Estimates, from a fitted model

For each compound: ML-estimated elastic constant C11 [GPa]; ML-estimated thermal conductivity λ [W/(m K)]; ML-estimated volume per atom [Å³]
NaNiCl3, 44.5 1.49 21.7
LuNi2Au2H, 209 24.7 13.69
HfCoNi, 252 10.8 13.80
YbMn0.03Rh1.97Pb (space group I4/mmm, #139), 176 37.1 17.95
Gd4In, 75 6.7 30.2
Co0.1Pd1.9Zn11, 168 47.5 14.56
Pt0.6Rh0.4, 397 85 14.51
Cs2SnHg2Br2Cl6, 22.9 0.294 33.2
Nb0.8Mo0.2, 274 50 17.41
Ga6H3LuO12, 241 4.11 9.73
AgH, 83 3.47 11.25
KHgH3, 29.4 1.67 17.17
PbCa0.1Ta0.9O3, 215 1.55 13.85
Al0.89Sc0.11N (space group P63mc), 339 10.4 10.78
NaRb2BiBr6, 29.9 0.355 35.9
Nb2.05Cr0.95, 297 35.5 16.20